Machine-learning estimates, not calculations

| Compound | Symmetry | Case | Functional | Remark | Result |
|---|---|---|---|---|---|
| monoclinic hafnium oxide | P2<sub>1</sub>/c, monoclinic | Nb-Cu pair (Nb<sub>Hf</sub>–Cu<sub>i</sub>) | surrogate DFT-HSE06 | shallow levels aren't counted | (3+/2+) CTL above the VBM 2.08 eV |
| corundum (alumina) | - | Li-Ni pair (Li<sub>Al</sub>–Ni<sub>i</sub>) | estimated DFT-HSE06 | - | complex binding energy (energy cost of separating the pair) for Fermi energy at the conduction band edge 0.24 eV |
| 4H-SiC | P63mc | S on Si's site next to vanadium (V, which isn't a vacancy) on Si's site | ML-predicted DFT-HSE06 | shallow levels aren't counted | (1+/0) CTL above the VBM 2.21 eV |
| monoclinic zirconia | - | interstitial vanadium adjacent to the Zr self-interstitial | estimated DFT-HSE06 | - | complex binding energy (energy cost of separating the pair) for neutral defects 1.31 eV |